## Ca2As2O7 (space group P2_1, monoclinic)
ML-r²SCAN results
predicted band gap: 4.38 eV

## C4H3N3O4Cu (space group Pca2_1, orthorhombic)
ML-HSE06 results
predicted band gap: 3.63 eV

## Y31In37Se32 glass
ML-r²SCAN with HSE06's shift results
remark: a learned potential made the glass; this method failed a lab check
predicted Tauc optical gap: 1.50 eV

## 57.3ZnO-17Y2O3-25.7SnO2 glass (mol%)
ML-r²SCAN+rVV10 results
remark: a learned potential made the glass
mass density: 5.79 g cm⁻³

## tantalum(100) contact to 1L MoSi2N4
ML-r²SCAN+rVV10 results
unrelaxed W_sep: 0.86 J/m²

## Ti (space group P6_3/mmc, hexagonal), Cr at infinite dilution
ML-r²SCAN results
heat of solution ΔH_sol from the pure element: 0.58 eV

## P33In38Te29 glass
ML-r²SCAN+rVV10 results
remark: a learned potential made the glass
formation energy: -0.22 eV/atom

## ordered Hg0.5Zn0.5Se (space group Pna2_1, orthorhombic)
ML-HSE06 results
predicted band gap: 1.07 eV

## HfIr2Pt (space group C2)
ML-r²SCAN results
ΔE_f: -0.87 eV/atom

## BeB2C2 (space group P-421m), C vacancy
ML-r²SCAN with HSE06 band edges results
remark: further charges may be stable
trap level E_t − E_v (+/0): 1.09 eV

## LiBO2 (space group C2/m)
ML-HSE06 results
predicted band gap: 7.04 eV

## Ca6Si4P4S7O (space group C2/c, monoclinic), Vac_O, at the allowed chemical potentials that minimize its formation energy
ML-r²SCAN+rVV10 with HSE06 band edges results
remark: further charges may be stable
formation energy for E_F in the middle of the band gap: 1.14 eV

## amorphous Zr56Te30Y14 oxide
ML-r²SCAN with HSE06's shift results
remark: a learned potential made the glass; this method failed a lab check
predicted Tauc optical gap: 4.09 eV

## MnFeSi5 (space group Cmcm)
ML-r²SCAN, quasi-harmonic to first order results
r2SCAN-calculated average linear thermal expansivity at T = 300 K: 8.1 ×10⁻⁶ K⁻¹

## Mg4Zr3Cu5As2Pd16 (space group P-3)
ML-r²SCAN results
predicted band gap: 0.00 eV

## Sc3Pt6GaB2 (space group R-3m), Pt migration by the vacancy mechanism, path: the easiest
ML-r²SCAN on a learned potential's paths results
migration energy barrier: 1.68 eV

## potassium copper sulfide (K3CuS2) (space group I4_132, cubic), (310)-oriented surface
ML-r²SCAN+rVV10 results
surface energy γ: 0.38 J/m²

## amorphous Nb50La25Ti14Si11 oxide
ML-r²SCAN+rVV10 results
remark: a learned potential made the glass
mass density: 4.77 g cm⁻³

## C11H21NO7 (space group P2_1, monoclinic)
ML-r²SCAN+rVV10 results
hole effective mass m_p*: 11.8 mₑ

## Bi2Te2S (space group R-3m, rhombohedral), C_S
ML-HSE06 results
remark: further charges may be stable
trap level E_t − E_v (0/-): 0.28 eV

## BaRu2O5 (space group P-1)
ML-r²SCAN results
hole effective mass m_p*: 3.8 mₑ

## gallium sulfide (GaS) (space group P6_3/mmc, hexagonal), F_S
ML-HSE06 results
remark: further charges may be stable
trap level E_t − E_v (+/0): 1.25 eV

## amorphous Hf87Ta13 oxynitride with 20% N
ML-r²SCAN results
remark: a learned potential made the glass
static relative permittivity: 22.1

## Ag alloyed with Cr (T = 600 K)
ML-r²SCAN results
Gibbs free energy of grain boundary segregation: -0.04 eV